Read every value below as a machine-learned estimate of what the stated method would give, not as a calculation or measurement. Some random noise has been added.

The table lists the ML-predicted HSE06 defect-pair binding energy (all species neutral, positive for attraction) for interstitial Ta and As occupying one Si site in adjacent positions in the Si (Fd-3m) lattice as 0.3 eV.
The ML-predicted r2SCAN result for the best-site segregation energy (interface minus semiconductor interior) of interstitial Cr at the junction of Mo and Si(001) (remark: an idealized interface) is about -1.98 eV.
For the C-on-O substitution adjacent to Na at an interstitial site in SnO2 (P42/mnm) (remark: all defects neutral), we find the ML-predicted HSE06 pairwise binding energy to be about 1.31 eV.
Checked the ML-predicted r2SCAN film-substrate work of separation (including relaxation, with the impurity remaining on the surface where it is more stable) for the Ta(110)/Ti-ended Ti2AlN(0001) (211 MAX structure) stack with 11.8 atoms/nm² of B between the layers (remark: not checked against measurements) and got about 5.5 J/m².
Within ML-predicted HSE06, the binding energy (neutral pair relative to its separate neutral parts, positive if bound) for an interstitial Sc atom and substitutional H on the N site side by side in β-Si3N4 comes to 1.7 eV.
For the Al(111)/Hf-ended aluminium diboride-type HfB2(0001) interface after the addition of O at a coverage of 2/3 ML (remark: this method has passed no lab check, and failed one on pairs that react), the work of separation (relaxed separated slabs minus the joined interface, per unit area, with the impurity on its preferred side) expected from ML-predicted r2SCAN+rVV10 is 0.8 J/m2.
For zircon, ZrSiO4 with a single Se atom replacing O sitting right next to Mn at an interstitial site, ML-predicted HSE06 gives the binding energy (neutral pair relative to its separate neutral parts, positive if bound) as 0.1 eV.
